{"formula": "ZrSe3 monolayer supported on VSe2", "xc": "ML-r²SCAN+rVV10", "ideal work of separation (unrelaxed) [J/m²]": 0.30}
{"formula": "monolayer Sb2Te3 on Ti3C2Cl2", "xc": "ML-r²SCAN+rVV10", "ideal work of separation (unrelaxed) [J/m²]": 0.22}
{"formula": "PdSe2 monolayer supported on Cr (110)", "xc": "ML-r²SCAN+rVV10", "ideal work of separation (unrelaxed) [J/m²]": 4.90}
{"formula": "WSi2N4 monolayer supported on Cu (111)", "xc": "ML-r²SCAN+rVV10", "ideal work of separation (unrelaxed) [J/m²]": 0.45}
{"formula": "WSSe monolayer (S side down) supported on Ru (10-10)", "xc": "ML-r²SCAN+rVV10", "ideal work of separation (unrelaxed) [J/m²]": 1.55}
{"formula": "MoSSe monolayer (S side down) supported on TiSe2", "xc": "ML-r²SCAN+rVV10", "ideal work of separation (unrelaxed) [J/m²]": 0.28}
{"formula": "SnSe2 monolayer supported on WSi2 (110)", "xc": "ML-r²SCAN+rVV10", "ideal work of separation (unrelaxed) [J/m²]": 2.58}
{"formula": "h-BN monolayer supported on Pd (110)", "xc": "ML-r²SCAN+rVV10", "ideal work of separation (unrelaxed) [J/m²]": 0.74}
{"formula": "PtTe2 monolayer supported on PdBi2", "xc": "ML-r²SCAN+rVV10", "ideal work of separation (unrelaxed) [J/m²]": 0.46}
{"formula": "ZrS3 monolayer supported on Tl (0001)", "xc": "ML-r²SCAN+rVV10", "ideal work of separation (unrelaxed) [J/m²]": 0.48}
{"formula": "α-In2Se3 monolayer (octahedral In down) supported on RhTe2", "xc": "ML-r²SCAN+rVV10", "ideal work of separation (unrelaxed) [J/m²]": 0.33}
{"formula": "SnO monolayer supported on Zn (10-10)", "xc": "ML-r²SCAN+rVV10", "ideal work of separation (unrelaxed) [J/m²]": 0.36}
{"formula": "MoSi2N4 monolayer supported on NiAl (110)", "xc": "ML-r²SCAN+rVV10", "ideal work of separation (unrelaxed) [J/m²]": 0.33}
{"formula": "monolayer MoSSe (S side down) on Cu3Au(111)", "xc": "ML-r²SCAN+rVV10", "ideal work of separation (unrelaxed) [J/m²]": 0.85}
{"formula": "BiOI monolayer supported on Mg (10-10)", "xc": "ML-r²SCAN+rVV10", "ideal work of separation (unrelaxed) [J/m²]": 0.33}
{"formula": "WSe2 monolayer supported on ZrSiTe", "xc": "ML-r²SCAN+rVV10", "ideal work of separation (unrelaxed) [J/m²]": 0.28}
{"formula": "monolayer ZrS2 on HfTe2", "xc": "ML-r²SCAN+rVV10", "ideal work of separation (unrelaxed) [J/m²]": 0.23}
{"formula": "BiOI monolayer supported on Ir (100)", "xc": "ML-r²SCAN+rVV10", "ideal work of separation (unrelaxed) [J/m²]": 0.97}
{"formula": "monolayer GaS on Ir(110)", "xc": "ML-r²SCAN+rVV10", "ideal work of separation (unrelaxed) [J/m²]": 1.43}
{"formula": "WSi2N4 monolayer supported on Mo (100)", "xc": "ML-r²SCAN+rVV10", "ideal work of separation (unrelaxed) [J/m²]": 1.01}
{"formula": "Bi2Se3 monolayer supported on Pb (111)", "xc": "ML-r²SCAN+rVV10", "ideal work of separation (unrelaxed) [J/m²]": 0.45}
{"formula": "antimonene monolayer supported on NbN (100)", "xc": "ML-r²SCAN+rVV10", "ideal work of separation (unrelaxed) [J/m²]": 1.39}
{"formula": "InSe monolayer supported on VS2", "xc": "ML-r²SCAN+rVV10", "ideal work of separation (unrelaxed) [J/m²]": 0.25}
{"formula": "SnS2 monolayer supported on Fe (110)", "xc": "ML-r²SCAN+rVV10", "ideal work of separation (unrelaxed) [J/m²]": 5.84}